Surrogate-model predictions

{"formula": "P63mc MoN(11-20) on P42/mnm TaO2(101)", "xc": "ML-predicted r2SCAN+rVV10", "work of interfacial separation [J/m^2]": 3.5}
{"formula": "I4/mcm Ta2Si(101) on I-42d SiO2(110)", "xc": "ML-predicted r2SCAN+rVV10", "remark": "this method failed a lab check: work of separation", "work of interfacial separation [J/m^2]": 2.3}
{"formula": "hexagonal Nb5N6(10-10) on top of cubic HfB12(100)", "xc": "ML-predicted r2SCAN+rVV10", "work of interfacial separation [J/m^2]": 4.2}
{"formula": "Pm-3m SrMg(100) on Fd-3m Ge(100)", "xc": "ML-predicted r2SCAN+rVV10", "remark": "this method failed a lab check: work of separation", "work of interfacial separation [J/m^2]": 2.8}
{"formula": "fcc Al(100) on top of cubic SrTl(111)", "xc": "ML-predicted r2SCAN+rVV10", "work of interfacial separation [J/m^2]": 1.5}
{"formula": "layered LiNbO2(0001) on top of orthorhombic Ca3VN3(010)", "xc": "ML-predicted r2SCAN+rVV10", "work of interfacial separation [J/m^2]": 1.5}
{"formula": "trigonal SiTe2(10-10) on top of δ-NbN(100)", "xc": "ML-predicted r2SCAN+rVV10", "work of interfacial separation [J/m^2]": 1.1}
{"formula": "R-3c Ga2O3(0001) on F-43m AlSb(111)B", "xc": "ML-predicted r2SCAN+rVV10", "work of interfacial separation [J/m^2]": 1.8}
{"formula": "CuPd(110) on BaO-ended BaZrO3(001) (cubic perovskite structure)", "xc": "ML-predicted r2SCAN+rVV10", "remark": "this method failed a lab check: a work of adhesion's change between two substrates", "work of separation (WoS) [J/m^2]": 1}
{"formula": "R-3m MoB2(10-11) on C2/c LaNbO4(010)", "xc": "ML-predicted r2SCAN+rVV10", "remark": "this method failed a lab check: work of separation", "work of interfacial separation [J/m^2]": 1.4}
{"formula": "tetragonal Mo5Si3(100) on top of cubic FeRh(100)", "xc": "ML-predicted r2SCAN+rVV10", "work of interfacial separation [J/m^2]": 4.8}
{"formula": "monoclinic TaSe3(001) on top of cubic BeSe(110)", "xc": "ML-predicted r2SCAN+rVV10", "remark": "this method failed a lab check: work of separation", "work of interfacial separation [J/m^2]": 0.4}
{"formula": "cubic RhSi(110) on top of fcc Ni(111)", "xc": "ML-predicted r2SCAN+rVV10", "work of interfacial separation [J/m^2]": 3.9}
{"formula": "C2/m As2Te3(001) on P42/mnm ZnF2(100)", "xc": "ML-predicted r2SCAN+rVV10", "work of interfacial separation [J/m^2]": 0.3}
{"formula": "tetragonal YB4(100) on top of cubic K2PdCl6(111)", "xc": "ML-predicted r2SCAN+rVV10", "remark": "this method failed a lab check: work of separation", "work of interfacial separation [J/m^2]": 1.6}
{"formula": "P6/mmm LaZn5(10-10) on I4/m Nb5Se4(100)", "xc": "ML-predicted r2SCAN+rVV10", "work of interfacial separation [J/m^2]": 1.1}